These calculated values have been blurred a little, so none is exact

According to approximate HSE06, the N–Zr complex (N_O–Zr_Al) in corundum (Al2O3) (remark: N_O–Zr_Al(+4) may not be converged; the host may rearrange around N_O–Zr_Al(+4)) has a binding energy ((N_O–Zr_Al)^+4 formed from N_O^+3 + Zr_Al^+1, energy cost of separating the pair) of 0.02 eV.
At the approximate HSE06 level, the In–vacancy complex (In_Ga–Va_Ga) in beta-Ga2O3 (remark: In_Ga–v_Ga can rearrange into a lower defect; v_Ga can rearrange into a lower defect) shows a binding energy (neutral pair from neutral constituents, energy cost of separating the pair) of 0.21 eV.
At the approximate r2SCAN level, diffusion of the Zr_Hf-Va_Hf complex in monoclinic HfO2 (space group P21/c, no. 14) (4- charge state) shows an E_m along [0 0 1] of 3.19 eV.